Estimates, from a fitted model

Columns: ML-estimated electron effective mass [m₀]; ML-estimated bulk modulus [gigapascals]
SbTeCl 0.286, 26
Zn$_{0.94}$Sn$_{0.06}$S 0.281, 72
Cd$_{6}$Ge$_{3}$As$_{6}$P$_{2}$ 0.056, 65
ZnGeSb$_{2}$ 0.0320, 57
Ga$_{8}$CdSe$_{13}$ 0.160, 43
RbSr2LiIn4S9 0.327, 37
Cd$_{1.45}$In$_{1.1}$Ti$_{0.0675}$Sn$_{0.3825}$O$_{4}$ 0.212, 160
InYZn2O5 0.306, 150
copper monofluoride 0.68, 62
hexagonal Ni$_{2}$FeInO$_{5}$ (space group P6$_{3}$/mmc) 2.31, 180
Cd1.45In1.1Sn0.315Pb0.135O4 0.200, 160
Ni$_{3}$InAlO$_{6}$ 0.352, 190
Cd1.15In1.7Sn0.0345Hf0.1155O4 0.225, 160
Cd$_{0.93}$Si$_{0.1}$B$_{1.9}$ 0.313, 140
GdAsSe$_{4}$ 0.84, 40
Cd$_{1.45}$In$_{1.1}$Sn$_{0.4275}$Mg$_{0.0225}$O$_{4}$ 0.196, 160
LaSBr (space group P3m1) 1.41, 46
BeGd$_{2}$EuTe$_{5}$ 0.67, 43
hexagonal Ti$_{2}$SeN$_{2}$ (space group P6$_{3}$/mmc) 0.50, 170
N0.92Rb0.08 3.06, 13
LaTeBr 0.65, 44
cubic Zn$_{0.24}$Mg$_{0.76}$Te (space group F$\bar{4}$3m) 0.201, 41
SnBaS$_{3}$ 0.73, 53
Ba$_{3}$Si$_{2}$Co$_{6}$O$_{16}$ 6.6, 110
orthorhombic SnNi$_{2}$O$_{4}$ (space group Pnma) 0.314, 190
HgCsSb 0.084, 20
AgSrBr$_{3}$ 0.396, 26
orthorhombic SnTl$_{2}$Te$_{3}$ (space group Imm2) 0.196, 20